1. non-crystalline Lu<sub>10</sub>Se<sub>65</sub>Si<sub>10</sub>Te<sub>15</sub>: ML-r²SCAN+rVV10 (remark: a learned potential made the glass) formation energy -0.38 eV/atom
2. non-crystalline Ge<sub>20</sub>S<sub>45</sub>Sb<sub>7</sub>Te<sub>28</sub>: ML-r²SCAN+rVV10 (remark: a learned potential made the glass) formation energy -0.14 eV/atom